ML estimates for possibly hypothetical materials (not calculations):

* rhombohedral MgAl2Se4 (0001) on top of hexagonal In2Se3 (10-10): ML-r²SCAN+rVV10 with HSE06 band edges valence band offset E_v(film) − E_v(substrate) 0.68 eV
* orthorhombic CaCl2 (010) on top of rhombohedral MoS2 (0001): ML-r²SCAN+rVV10 with HSE06 band edges valence band offset E_v(film) − E_v(substrate) -2.89 eV
* tetragonal SnO (001) on top of HfO2 (001) [Pbca]: ML-r²SCAN+rVV10 with HSE06 band edges valence band offset E_v(film) − E_v(substrate) 3.93 eV
* Fm-3m CaF2(111) on Pbca ZnAs(010): ML-r²SCAN+rVV10 with HSE06 band edges valence band offset E_v(film) − E_v(substrate) -5.67 eV